Learned estimates of DFT results for materials that may not exist (not first-principles results):

ML-DFT-r2SCAN predicts that Cs2PbSi [P-42c] has a static k value of 12.0.